| compound | space group | case | method | remark | result |
|---|---|---|---|---|---|
| Ca4 Mg5 Nb2 Pd11 | No. 186 | - | ML-DFT-r2SCAN | - | shear elastic modulus 35 GPa |
| In1 Pd1 Ti4 | No. 123 | - | ML-DFT-r2SCAN | - | resistivity ρ at 300 K 36 micro-ohm cm |
| magnesium silicide (211) surface | No. 140 | - | ML-DFT-r2SCAN | - | workfunction 3.9 eV |
| amorphous hafnium zirconium barium oxide (Zr/(Hf+Zr+Ba) = 0.26, Ba/(Hf+Zr+Ba) = 0.24) | - | - | ML-r2SCAN+rVV10 | a learned potential made the glass | volumetric mass density 7.1 g/cm^3 |
| Cd1 Mg2 Sb2 | No. 156 | - | ML-DFT-r2SCAN | - | electronic part of the relative permittivity (εel) 15 |
| Fe14 Ni3 Pr1 Pt4 (11-20) surface | No. 187 | - | ML-DFT-r2SCAN | - | workfunction 4.0 eV |
| SiO2(001) [P4_12_12] with an YGa2(11-20) overlayer | - | - | ML-r2SCAN+rVV10 with HSE06 band edges | this method failed a lab check | barrier height ΦBn 2.8 eV |
| amorphous Hf57Zr22Zn13Ti8 oxide | - | - | ML-DFT-r2SCAN | a learned potential made the glass | static k value 21 |
| NaInNpCl6 | P-31c | - | ML-r2SCAN+rVV10 | - | valence-band hole effective mass 1.5 mₑ |
| AlxGa1−xAs (x = 0.5)/CdxMg1−xSe (x = 0.125) heterojunction (substrate: InAs(110)) | - | - | ML-HSE06 with spin–orbit coupling | this method failed a lab check | barrier height for electrons going from Al0.5Ga0.5As to Cd0.125Mg0.875Se 0.4 eV |
| MoC(10−11) (tungsten carbide type) with a TiAl(101) overlayer | - | - | ML-r2SCAN+rVV10 | this method failed a lab check | ideal work of separation 3.9 J/m^2 |
| Au2 Np1 Sc1 Se4 | No. 10 | - | ML-r2SCAN+rVV10 | - | conduction-band effective mass 1.1 mₑ |
| As1 Ca1 Mg1 P1 Sr1 | No. 36 | O_P | ML-r2SCAN with HSE06 band edges | further charges may be stable | (+1/0) CTL above the VBM 1.5 eV |
| hexagonal Si3N4(0001) on SrBi2Ta2O9(100) | - | - | ML-r2SCAN+rVV10 | this method failed a lab check | ideal work of separation 2.9 J/m^2 |
| Cl2 La2 Sn1 | No. 164 | - | ML-r2SCAN+rVV10 | - | valence-band hole effective mass 1.3 mₑ |
| InxAl1−xAs (x = 0.0625)/Si0.65625Ge0.28125Sn0.0625 heterojunction (substrate: ZnSe(110)) | - | - | ML-HSE06 with spin–orbit coupling | this method failed a lab check | barrier height for holes going from In0.0625Al0.9375As to Si0.65625Ge0.28125Sn0.0625 -0.7 eV |
| amorphous SiO2/HfO2 with an oxide layer of 50% Al and 50% Mo | - | - | ML-DFT-r2SCAN | a learned potential made the glass; this method failed a lab check; the HfO2 is largely crystalline | ΔVth 0.03 V |
| NiB/GaAs(110) contact | - | - | ML-DFT-r2SCAN | - | interfacial energy 1.0 J/m^2 |
| Ag1 Al1 Cd1 Te3 | No. 8 | Fe_Al | ML-DFT-HSE06 | further charges may be stable | (0/−1) CTL above the VBM 0.2 eV |
| a-Si–As–Te (16 at.% Si, 51 at.% As and 33 at.% Te) | - | - | ML-DFT-HSE06 | a learned potential made the glass | estimated gap without tail states 1.6 eV |
| C2 Ti1 W1 | No. 194 | - | ML-DFT-r2SCAN | - | plasma energy 1.6 eV |
| GaAs/In0.1875Al0.5Ga0.3125P heterojunction (substrate: GaAs(001)) | - | - | ML-HSE06 with spin–orbit coupling | this method failed a lab check | barrier height for electrons going from GaAs to In0.1875Al0.5Ga0.3125P 0.0 eV |
| Ga2ZrSn | Fm-3m | (110) surface | ML-BEEF-vdW, on RPBE's structures | - | CO adsorption energy (BEEF-vdW) -1.0 eV |
| BiSbSe3 | R3m | interstitial Bi | ML-r2SCAN+rVV10 with HSE06 band edges | further charges may be stable | (+1/0) CTL above the VBM 0.7 eV |
| GaN/MgxZn1−xO (x = 0.1875) heterojunction (substrate: Mg0.3125Zn0.6875O(0001)) | - | - | ML-HSE06 with spin–orbit coupling | this method failed a lab check | barrier height for holes going from GaN to Mg0.1875Zn0.8125O 0.1 eV |
| Hf2 O6 Zr1 | No. 136 | temperature: 300 | ML-DFT-r2SCAN | - | isotopically pure average lattice thermal conductivity at room temperature (r2SCAN, BTE) 14 W/(m K) |
| KNbO3/SrZrxSn1−xO3 (x = 0.25) heterojunction (substrate: YScO3(001)) | - | - | an ML model of a dielectric-dependent hybrid with spin–orbit coupling | this method failed a lab check | barrier height for holes going from KNbO3 to SrZr0.25Sn0.75O3 0.7 eV |
| YC2 on Si(001) | - | - | ML-r2SCAN with HSE06 band edges | this method failed a lab check | barrier height ΦBn 0.3 eV |
| Al2 Ge1 Pd1 | No. 123 | - | ML-r2SCAN, from the Fermi surface | - | average Drude plasma frequency 7.7 eV |
| amorphous La0.8Fe0.2O1.5 on SiGe | - | - | ML-r2SCAN with hybrid band edges | a learned potential made the glass; this method failed a lab check | conduction band offset (La0.8Fe0.2O1.5 minus SiGe) 2.1 eV |
| Pt6 Sr1 Te4 (0001) surface | No. 164 | - | ML-DFT-r2SCAN | - | workfunction 3.6 eV |
| Ga(010)/1L SnSe2 junction | - | - | ML-r2SCAN+rVV10 with HSE06 band edges | this method failed a lab check | barrier height ΦBn 0.4 eV |